Throughout this document, values are a machine-learned model's estimates of what the named functional would produce, not calculations or measurements. Some random noise has been added.

Q: What is the ML-hybrid DFT (HSE06) pairing energy for neutral defects (energy cost of separating the pair) for Bi on O's site next to interstitial Li in wurtzite ZnO (P63mc)? A: 1.2 eV.
The entry for interstitial Hf at the boundary between Si (001) and a film of Lu0.8Ti0.2O1.6 (remark: an idealized interface; a learned potential made the glass) records the ML-DFT (r2SCAN) interfacial segregation energy as -2.7 eV.
With ML-hybrid DFT (HSE06), the incremental binding energy (separate cluster and interstitial minus the combined complex, all neutral) for a monovacancy with one N substituted in its first shell in Si with an extra Zr atom between lattice sites attached is 4.3 eV.
In this work, the segregation energy per atom (most stable interface position minus a position inside the semiconductor) for Zn on a host lattice site at the Sc5Sn3/Si (001) interface (remark: an idealized interface) at the ML-DFT (r2SCAN) level is -2.0 eV.
As for the Al/SiGe (001) interface with an extra Mo atom between lattice sites (remark: an idealized interface), the interfacial segregation energy (energy at the preferred interface site, taking the semiconductor interior as zero) with ML-DFT (r2SCAN) comes out at -2.7 eV.
Q: What is the ML-DFT (r2SCAN) interfacial segregation energy (energy at the preferred interface site, taking the semiconductor interior as zero) for Zn at an interstitial site where Pt (fcc) meets Si (111) (remark: an idealized interface)? A: about -3.5 eV.
[ML-r²SCAN+rVV10] The relaxed work of separation (impurity left on the energetically preferred surface) for Ir (001) in contact with LaAlO3 (11-20) across an interface containing Cl at 12.4 atoms per nm² (remark: this method failed a lab check: a work of adhesion's change between two substrates) is 1.36 J/m2.
